Compound  Space group  Functional  Remark  Result
ZnO(0001)/CoSn2 interface  -  ML-r²SCAN  -  specific interfacial energy 0.76 J m-2
orthorhombic intermetallic La2Ni2Sn  No. 71  ML-r²SCAN  -  bulk resistivity at room temperature 81 μΩ-cm
ZrSiTe/1L-BiOCl  -  ML-r2SCAN+rVV10  -  unrelaxed work of separation W_sep 0.20 J m-2
LaAl0.75Sc0.25O3/CaSnO3 heterojunction on NaSbO3(001)  -  an ML model of a dielectric-dependent hybrid + spin-orbit coupling  this method failed a lab check  band offset VBM(LaAl0.75Sc0.25O3) − VBM(CaSnO3) 0.79 eV